Read every value below as a machine-learned estimate of what the stated method would give, not as a calculation or measurement. Some random noise has been added.

The relaxed work of separation (impurity left on the energetically preferred surface) obtained with ML-r2SCAN+rVV10 for Cr(110) deposited over 3.6e14 O atoms per square centimetre on HfO2(101) (tetragonal zirconia structure) (remark: this method failed a lab check: a work of adhesion's change between two substrates) is 1.6 J/m².
Note on interstitial S and Br at a site normally held by Ge side by side in SiGe, ordered as zinc blende (the real alloy is random): neutral binding energy (referenced to the two isolated neutral defects, positive if pairing is favoured) with ML-HSE06 is about 3.0 eV.
This section concerns an interstitial Nb atom at the interface that Si(001) forms with TaNi3 (relaxed from COD 1522612) (remark: an idealized interface), whose dopant segregation energy (positive if the dopant prefers the semiconductor interior to every interface site) in ML-r2SCAN is about -3.0 eV.
The ML-HSE06 prediction for the pair binding energy (energy of the isolated neutral defects minus that of the neutral pair) of the nearest-neighbour pair of one Cl atom in place of a host O atom and the Cl_O substitutional defect in hexagonal La2O3 is about -0.7 eV.
For an extra Li atom between lattice sites paired with the Mo_i defect at nearest-neighbour distance in SnO2, the ML-HSE06 neutral-pair binding energy is 0.37 eV.
We report the ML-r2SCAN bulk-to-interface transfer energy (dopant energy at the best interface site minus that in the semiconductor) for Se on the Si sublattice at the YB2 (relaxed from COD 1510853)/Si(001) interface (remark: an idealized interface) as -2.87 eV.
The ML-r2SCAN functional places the energy of segregation (dopant at the optimal interface site minus dopant in the semiconductor) for interstitial Nb placed at the amorphous Al0.6Ti0.4O1.7-on-Si(001) interface (remark: an idealized interface; a learned potential made the glass) at -0.1 eV.
If you need the neutral-state binding energy for the Br-on-Si substitution and the Bi-on-Si substitution in adjacent positions in the Si lattice, ML-HSE06 gives 1.4 eV.
Here the segregation energy (minimum dopant energy over interface sites minus its energy within the semiconductor) for ZrOs on Si(001) with Sc at an interstitial site at the interface (remark: an idealized interface) is given by ML-r2SCAN as about -2.41 eV.
For Re (hcp) on Ge(110) with N on the Ge sublattice at the interface (remark: an idealized interface), the dopant segregation energy (best interface site relative to the semiconductor interior, negative if the interface is preferred) at the ML-r2SCAN level of theory is -3.2 eV.
Density functional theory with ML-HSE06 puts the defect-defect binding energy for the 1NN complex of one vanadium atom in place of a host Ge atom with Nb on the Si sublattice in SiGe, ordered as zinc blende (the real alloy is random) (remark: all defects neutral) at 1.57 eV.
Estimated interfacial segregation energy (energy at the preferred interface site, taking the semiconductor interior as zero) for Se on the Si sublattice located at the Si(110)/Hf boundary (remark: an idealized interface) (ML-r2SCAN): -2.86 eV.
The interfacial dopant segregation energy that ML-r2SCAN assigns to a single Pt interstitial sitting between the Gd3Si5 (AlB2 type with ordered vacancies) film and the SiGe(110) surface (remark: an idealized interface) is -3.3 eV.
Here the relaxed work of separation (impurity left on the energetically preferred surface) for a layer of Au(001) on a substrate of In2O3(110) (bixbyite structure) with 11.0 H atoms per square nanometre sandwiched between them (remark: this method failed a lab check: a work of adhesion's change between two substrates) is given by ML-r2SCAN+rVV10 as 0.9 J/m2.
We report the ML-HSE06 binding energy (cost of moving the two defects far apart, all species neutral) for germanium containing H occupying one Ge site and an extra Au atom between lattice sites as nearest neighbours as 2.91 eV.
The ML-r2SCAN prediction for the relaxed interfacial work of separation of the interface between Pb(001) and WSi2(110) (molybdenum disilicide structure) containing Zr impurities at 2.1e14 cm⁻² (remark: not checked against measurements) is 1.47 J/m².
We report the ML-HSE06 complex binding energy (sum of the two neutral formation energies minus that of the neutral pair) for interstitial O with substitutional N on the P site as its nearest neighbour in InP (F-43m) as 0.7 eV.
